Estimated by a model fitted to DFT

crystal  method  remark  work of separation [J/m2]
tetragonal CdSnAs2 (100)/rhombohedral CuGaO2 (01-12) interface  surrogate r²SCAN+rVV10  -  0.55
hexagonal Re (0001)/orthorhombic Pd3S (111) interface  surrogate r²SCAN+rVV10  -  3.63
fcc Pd (100)/hexagonal Hf5Ge3 (10-11) interface  surrogate r²SCAN+rVV10  -  4.71
hexagonal FeSn (0001)/cubic Sc3InN (111) interface  surrogate r²SCAN+rVV10  -  2.96
cubic PtAl (100)/tetragonal FePd (001) interface  surrogate r²SCAN+rVV10  -  3.65
rock-salt ErAs (100)/orthorhombic LaInO3 (100) interface  surrogate r²SCAN+rVV10  this method failed a lab check: work of separation  1.19
Fm-3m ScN(100) on P42/mnm MgH2(100)  surrogate r²SCAN+rVV10  -  0.8
rock-salt LaBi (100)/rhombohedral CuAlO2 (11-20) interface  surrogate r²SCAN+rVV10  this method failed a lab check: work of separation  1.33